La6ZnGa5 (Immm)
functional: ML-r2SCAN
bulk elastic modulus: 53 GPa